At the ML-r²SCAN level, Ca3Ge2La (space group C2/m, #12) shows an RMS Fermi velocity of 2.58 ×10⁵ m/s.

At the ML-r²SCAN level, AsBaPt3 (space group P4mm, #99) shows a tensile modulus of 115 GPa.

According to ML-r²SCAN+U, CoGd2O6Ti (space group R3, #146) has a C13 of 102 GPa.

According to ML-r²SCAN, Pt3SeO8 (space group P63mc) has a v_t of 2.12 km/s.

According to ML-r²SCAN+rVV10, Bi2Ca2O2S3 (space group C2/m, #12) has a Pugh's ductility index (B/G) of 2.10.

At the ML-r²SCAN level, MoNi (space group Cc, #9) shows a tensile modulus of 245 GPa.

According to ML-B3LYP, NbSe4Tl3 (space group I-43m, #217) has a predicted direct gap E_g^dir of 2.85 eV.

At the ML-r²SCAN+U level, AsO4Sb (space group Cmcm, #63) shows a vib. free energy (1000 K) of -236 meV per atom.